Surrogate-model predictions for materials that may not exist (not calculations)

ML-r²SCAN+rVV10 run on Br5Nd3S2 (space group P21/c) finished: effective mass of holes = 2.47 m0
ML-r²SCAN+rVV10 run on C10H18O5 (space group C2) finished: effective mass of holes = 9.0 m0
ML-r2SCAN run on NbFe2Au15In2 (space group C2/m), (101) surface finished: electron work function = 4.83 eV
ML-r2SCAN run on Ba9CuK2O31Sb8 (space group P-1) finished: effective mass of holes = 14.0 m0
an ML model of a learned potential run on glassy SiScON (33.6 at.% Si, 3.7 at.% Sc, 42.6 at.% O and 20.1 at.% N) finished: density ρ = 2.65 g/cm^3
ML-r2SCAN run on HfHg6 (space group P4/mmm), (103) surface finished: electron work function = 4.08 eV
ML-r2SCAN run on Tl2NiF6 (thallium nickel fluoride) (space group Fm-3m) finished: estimated E_gap = 1.82 eV
ML-r²SCAN+rVV10 run on O10Pb3Se2 (space group C2/m) finished: effective mass of electrons = 0.67 m0
ML-HSE06 run on Ca2O12Sb3V (space group C2) finished: shear modulus G = 53 GPa
ML-r2SCAN run on CGeZr3 (space group Cmcm), (011) facet finished: electron work function = 3.57 eV
ML-PBEsol run on H11Hf6Sb6Zr5 (space group C2/m), (40-1) facet finished: electron work function = 3.99 eV
ML-r2SCAN run on ordered Mg0.5Hg0.5O (space group R-3m) finished: clamped-ion permittivity ε∞ computed with the r2SCAN functional = 4.70